Surrogate-model predictions

compound	symmetry	system	functional	remark	result
diamond-cubic Ge	Fd-3m	Zn on Ge's site next to a vacancy of Ge	ML-predicted HSE	shallow levels aren't counted	transition level above valence band (-2/-3) 0.64 eV
alpha-quartz SiO2	P3221	interstitial Cu next to interstitial Cu	estimated HSE	shallow levels aren't counted	transition level above valence band (0/-2) 7.12 eV
hexagonal boron nitride	-	Sc_B-Ga_B pair	surrogate HSE	shallow levels aren't counted	transition level above valence band (+1/0) 0.64 eV
rhombohedral perovskite lanthanum aluminium oxide	-	Mg_Al-Ga_O pair	estimated HSE	shallow levels aren't counted	transition level above valence band (-1/-2) 3.53 eV
hafnium zirconate (HfZrO4)	Pc	F_O-Cd_Zr pair, modeled as an ordered alloy	ML-predicted HSE	shallow levels aren't counted	transition level above valence band (-1/-3) 5.25 eV
cubic boron monoarsenide	F-43m	W_B-Si_B pair	ML-predicted HSE	shallow levels aren't counted	transition level above valence band (+2/+1) 0.95 eV
rutile TiO2	P42/mnm	P on Ti's site next to Zr on Ti's site	ML-predicted HSE	shallow levels aren't counted	transition level above valence band (+1/-1) 3.02 eV
cuprite red copper oxide	-	Ge_Cu-Ca_Cu pair	estimated HSE	shallow levels aren't counted	transition level above valence band (+2/+1) 1.01 eV
zinc-blende ZnSe	F-43m	As on Se's site next to Ta on Zn's site	ML-HSE	shallow levels aren't counted	transition level above valence band (+1/0) 0.16 eV
bixbyite In2O3	Ia-3	S on O's site next to Zr on In's site	surrogate HSE	shallow levels aren't counted	transition level above valence band (+7/+5) 0.53 eV
alpha-Al2O3	R-3c	Cl on O's site next to Sn on Al's site	ML-estimated HSE	shallow levels aren't counted	transition level above valence band (+2/0) 5.12 eV
2H-tungsten(IV) selenide	-	Mn_i-O_Se pair	surrogate HSE	shallow levels aren't counted	transition level above valence band (+3/+2) 0.19 eV